Surrogate-model predictions

## CuAu-I ordered InGaAs2 [P-4m2], Ge on Ga's site next to O on As's site, an ordered alloy
estimated DFT-HSE06 results
pairing energy for (Ge(Ga)-O(As))^× formed from Ge(Ga)^• + O(As)^• + 2 e⁻ (positive = bound): 0.3 eV

## sinoite (Si2N2O), zinc–beryllium complex (Zn(Si)–Be(i))
ML-predicted DFT-HSE06 results
pairing energy for neutral defects (positive = bound): 8.23 eV

## polar orthorhombic HfO2, Ru(i) diffusion, q=+1
estimated DFT-r2SCAN results
migration barrier: 2.44 eV

## Ge-I, palladium–tellurium complex (Pd(Ge)–Te(Ge))
ML-estimated DFT-HSE06 results
pairing energy for (Pd(Ge)-Te(Ge))^• formed from Pd(Ge)′ + Te(Ge)^•• (positive = bound): 1.01 eV